{"formula": "Lu3Pd4", "sg": "I4/mmm", "xc": "ML-r2SCAN+rVV10", "predicted E_g [eV]": 0.00}
{"formula": "Mg2Fe15O2F32", "sg": "Pbcm, no. 57", "xc": "ML-r2SCAN+U", "E_f [eV/atom]": -2.62}
{"formula": "Sc6Ta6ZnPd2W3", "sg": "Immm", "xc": "ML-r2SCAN", "B_0 [GPa]": 139}
{"formula": "MgSc4O7(010) surface", "sg": "Cmcm, no. 63", "case": "from the bulk band edges", "xc": "ML-r2SCAN", "valence band maximum below the vacuum level [eV]": 6.54}
{"formula": "Sr5As4TeO14", "sg": "P4/mnc, no. 128", "xc": "ML-r2SCAN", "electron effective mass m* [mₑ]": 0.75}
{"formula": "C13H15Sb3O2S", "sg": "P-1, no. 2", "xc": "ML-r2SCAN+rVV10", "effective mass of holes [mₑ]": 5.0}
{"formula": "interface of Zn0.8125Mg0.1875S0.125Se0.875 with GaAs0.875P0.125 on InP(001)", "xc": "ML-HSE06 + spin-orbit coupling", "remark": "this method failed a lab check", "valence band discontinuity ΔE_v (positive if higher in Zn0.8125Mg0.1875S0.125Se0.875) [eV]": -1.09}
{"formula": "SrSi2O5", "sg": "Pbam, no. 55", "xc": "ML-r2SCAN, quasi-harmonic to first order", "r²SCAN orientation-averaged coefficient of linear thermal expansion at 300 K [×10⁻⁶ K⁻¹]": 7.2}
{"formula": "Sr2Ce3Te6(100) surface", "sg": "C2/m, no. 12", "xc": "ML-r2SCAN+rVV10", "work function Φ [eV]": 2.89}
{"formula": "BeAlAsS4", "sg": "Imma, no. 74", "case": "temperature: 300", "xc": "ML-r2SCAN", "directionally averaged lattice thermal conductivity κ_l at 300 K for a monoisotopic composition (Peierls–Boltzmann equation, r2SCAN) [W/mK]": 5.1}
{"formula": "ZrRu2 on 3C-SiC(001)", "xc": "ML-r2SCAN with HSE06 band edges", "remark": "this method failed a lab check", "n-SBH [eV]": 0.51}
{"formula": "interface of BaSnO3 with AgNbO3 on SrTiO3(001)", "xc": "an ML model of a dielectric-dependent hybrid + spin-orbit coupling", "remark": "this method failed a lab check", "valence band discontinuity ΔE_v (positive if higher in BaSnO3) [eV]": -1.38}
{"formula": "Al8Ti3N12", "sg": "Cm, no. 8", "xc": "ML-HSE06 with spin-orbit coupling where it matters, averaged at 300 K, over all directions", "average effective mass of holes with the HSE06 hybrid functional [mₑ]": 1.42}
{"formula": "BiGa3S6(101) surface", "sg": "P21/m, no. 11", "xc": "ML-r2SCAN+rVV10", "valence band maximum below the vacuum level [eV]": 5.73}
{"formula": "ReO3 on InGaAs2(001)", "xc": "ML-r2SCAN", "energy per unit interface area [J m⁻²]": -0.52}
{"formula": "Sr7Ti15Ga2Sn7O46", "sg": "C2/c, no. 15", "xc": "ML-r2SCAN+rVV10", "E_f [eV/atom]": -2.94}
{"formula": "AuCuCo", "sg": "F-43m", "case": "(111) surface", "xc": "ML-RPBE", "adsorption energy of CH3 calculated with the RPBE functional [eV]": 0.95}
{"formula": "HfO2 (hafnium(IV) oxide)", "sg": "P21/c, no. 14", "case": "Al on the Hf site (Al_Hf)", "xc": "ML-r2SCAN", "remark": "further charges may be stable", "(0/-) charge transition level above the VBM [eV]": 0.97}
{"formula": "Sn3ZrO8", "sg": "P1", "xc": "ML-r2SCAN", "orientation-averaged linear expansion coefficient α(300 K) [×10⁻⁶ K⁻¹]": 4.1}
{"formula": "Ba2GaSnN", "sg": "P-62m, no. 189", "xc": "ML-r2SCAN+rVV10", "predicted E_g [eV]": 0.00}
{"formula": "Ba3Ca15Zr3Ga6Sn", "sg": "Cm, no. 8", "xc": "ML-r2SCAN", "E_f [eV/atom]": -0.27}
{"formula": "Na(110) on Sr-ended SrSnO3(010) (orthorhombic perovskite structure)", "xc": "ML-r2SCAN+rVV10", "remark": "this method failed a lab check", "interfacial cleavage energy [J m⁻²]": 0.59}
{"formula": "RhIn on Si(001), with segregated Be", "xc": "ML-r2SCAN with HSE06 band edges", "remark": "this method failed a lab check", "n-SBH [eV]": 0.67}
{"formula": "Li3Ho3Cd4Te9S", "sg": "P-421m", "xc": "ML-r2SCANh", "remark": "without LO-TO splitting", "ω_max(Γ) [cm⁻¹]": 383}